Surrogate-model predictions

{"formula": "4H-SiC", "sg": "P63mc", "case": "substitutional Al on the Si site and interstitial Fe side by side", "xc": "ML-predicted HSE06", "remark": "shallow levels aren't counted", "+1/0 thermodynamic level below the CBM [eV]": 2.18}
{"formula": "litharge-type SnO", "case": "nearest-neighbor pair of La at a Sn site and substitutional F on the O sublattice", "xc": "ML-HSE06", "binding energy (Fermi level at the conduction band's bottom) [eV]": 0.47}
{"formula": "Si", "case": "Ta(i)^+2, diamond-cubic", "xc": "ML-estimated r2SCAN", "rate-limiting migration barrier [eV]": 2.36}
{"formula": "quartz-type GeO2", "case": "Cu at a Ge site paired with a Se atom occupying an O site", "xc": "estimated HSE06", "defect-pair binding energy for Cu_Ge(-1) + Se_O(+1) → Cu_Ge–Se_O(0) [eV]": 3.41}